# Values estimated by a neural network for materials that may not exist (not calculations)

With ML-HSE06, we obtain for the Al_Ge defect in GeN2 (Pa-3) (remark: further charges may be stable) a (+/0) defect level above the top of the valence band of 0.0 eV.

Calculations on the In_Cd defect in MgCdO2 (Cm) with ML-r2SCAN with HSE06 band edges (remark: further charges may be stable) yield a (+/0) defect level above the top of the valence band of 2.4 eV.

Calculations on Ge on N's site in Ga2AlN3 (Imm2) with ML-r2SCAN with HSE06 band edges (remark: further charges may be stable) yield a (+/0) defect level above the top of the valence band of 1.6 eV.

Calculations on the Se_P defect in K5AuP2 (P63/mmc) with ML-r2SCAN+rVV10 with HSE06 band edges (remark: further charges may be stable) yield a (+/0) defect level above the top of the valence band of 1.1 eV.

Calculations on the Ca_Ag defect in Ag4Ta3NbO12 (R3) with ML-r2SCAN with HSE06 band edges (remark: further charges may be stable) yield a (+/0) defect level above the top of the valence band of 3.2 eV.

With ML-r2SCAN with HSE06 band edges, we obtain for the Ho_i defect in fergusonite HoTaO4 (C2/c) (remark: further charges may be stable; 4f levels left out) a (+/0) defect level above the top of the valence band of 4.7 eV.

With ML-HSE06, we obtain for the Sb_Ge defect in Hf6SiGeO16 (P21/c) (remark: further charges may be stable) a (+/0) defect level above the top of the valence band of 3.8 eV.

Calculations on the V_Tb defect in LiTbS2 (R-3m) with ML-DD-RSH-CAM (remark: further charges may be stable; 4f levels left out) yield a (+/0) defect level above the top of the valence band of 1.2 eV.

With ML-r2SCAN with HSE06 band edges, we obtain for F on O's site in Zn3InGaO6 (R3m) (remark: further charges may be stable) a (+/0) defect level above the top of the valence band of 2.8 eV.

With ML-r2SCAN with HSE06 band edges, we obtain for the P_i defect in BaSnP2 (I-42d) (remark: further charges may be stable) a (+/0) defect level above the top of the valence band of 0.6 eV.

Calculations on Mg on Cu's site in Cu2GaAlTe4 (I-4) with ML-HSE06 (remark: further charges may be stable) yield a (+/0) defect level above the top of the valence band of 1.5 eV.

Calculations on the Cl_O defect in SrSeO3 (P21/m) with ML-r2SCAN with HSE06 band edges (remark: further charges may be stable) yield a (+/0) defect level above the top of the valence band of 2.9 eV.

With ML-HSE06, we obtain for the V_Cu defect in CuZn2InSe4 (Cm) (remark: further charges may be stable) a (+/0) defect level above the top of the valence band of 0.0 eV.

With ML-DD-RSH-CAM, we obtain for the H_i defect in In7GaO12 (C2/c) (remark: further charges may be stable) a (+/0) defect level above the top of the valence band of 3.7 eV.

Calculations on the Li_Ca defect in CaGeO3 (P-1) with ML-HSE06 (remark: further charges may be stable) yield a (+/0) defect level above the top of the valence band of 1.0 eV.

Calculations on the C_O defect in RbH2PO3 (P21/c) with ML-r2SCAN with HSE06 band edges (remark: further charges may be stable) yield a (+/0) defect level above the top of the valence band of 3.1 eV.

Calculations on the V_O defect in Sr2RhSbO6 (I4/m) with ML-HSE06 (remark: further charges may be stable) yield a (+/0) defect level above the top of the valence band of 0.9 eV.

Calculations on Bi on Sr's site in SrMgB2O5 (I222) with ML-r2SCAN with HSE06 band edges (remark: further charges may be stable) yield a (+/0) defect level above the top of the valence band of 4.3 eV.

With ML-HSE06, we obtain for the V_Sn defect in ThHfSnO6 (Pna21) (remark: further charges may be stable) a (+/0) defect level above the top of the valence band of 1.5 eV.

Calculations on Dy on Ru's site in MgZn3Ru2O8 (Pnma) with ML-DD-RSH-CAM (remark: further charges may be stable; 4f levels left out) yield a (+/0) defect level above the top of the valence band of 1.0 eV.

With ML-r2SCAN with HSE06 band edges, we obtain for the O_i defect in SrMnO3 (Pnma) (remark: further charges may be stable) a (+/0) defect level above the top of the valence band of 1.1 eV.

With ML-HSE06, we obtain for the Te_As defect in Ba2CaAl2As4 (C2/m) (remark: further charges may be stable) a (+/0) defect level above the top of the valence band of 0.8 eV.

With ML-r2SCAN with HSE06 band edges, we obtain for the Nb_Hf defect in Hf3ZrO8 (I-42m) (remark: further charges may be stable) a (+/0) defect level above the top of the valence band of 4.0 eV.

With ML-r2SCAN with HSE06 band edges, we obtain for the V_O defect in BaTe4O8(PO4)2 (I-42m) (remark: further charges may be stable) a (+/0) defect level above the top of the valence band of 2.2 eV.

With ML-r2SCAN with HSE06 band edges, we obtain for the Ni_Sr defect in BaSrOSe (Pca21) (remark: further charges may be stable) a (+/0) defect level above the top of the valence band of 0.8 eV.

With ML-r2SCAN with HSE06 band edges, we obtain for the V_Bi defect in Sr2Bi2O5 (P21/m) (remark: further charges may be stable) a (+/0) defect level above the top of the valence band of 1.2 eV.

Calculations on the V_Gd defect in Na3Gd3Te2P6Os2S20 (P21/c) with ML-r2SCAN+rVV10 with HSE06 band edges (remark: further charges may be stable) yield a (+/0) defect level above the top of the valence band of 0.4 eV.

With ML-DD-RSH-CAM, we obtain for the Fe_Be defect in stannite Cu2BeSnS4 (remark: further charges may be stable) a (+/0) defect level above the top of the valence band of 0.8 eV.

With ML-r2SCAN+rVV10 with HSE06 band edges, we obtain for the P_Si defect in HgZn2Si8P2 (P-3m1) (remark: further charges may be stable) a (+/0) defect level above the top of the valence band of 0.9 eV.

With ML-HSE06, we obtain for the Al_i defect in InAl3As4 (P-43m) (remark: further charges may be stable) a (+/0) defect level above the top of the valence band of 2.1 eV.

Calculations on the F_Ca defect in NaAgCaBr4 (Imma) with ML-r2SCAN+rVV10 with HSE06 band edges (remark: further charges may be stable) yield a (+/0) defect level above the top of the valence band of 0.8 eV.